Estimates for ideal, clean interfaces

C2/m Ta2Te3(20-1) on Pbam Pb3O4(100) was studied in ML-estimated r2SCAN+rVV10 (remark: this method failed a lab check: work of separation), where its work of separation equals 0.35 J m-2.
the cubic indium arsenide (110)/cubic MgRh₂O₄(110) interface was studied in ML-estimated r2SCAN+rVV10, where its work of separation equals 2.31 J m-2.
Within ML-estimated r2SCAN+rVV10, the lanthanum(111)–Ti-terminated Ti₂SC(0001) interface (remark: this method has passed no lab check, and failed one on pairs that react) is found to have a work of separation of 2.63 J m-2.
Within ML-estimated r2SCAN+rVV10, Fm-3m Ca(100) on P6/mmm YGa2(10-11) is found to have a work of separation of 1.7 J m-2.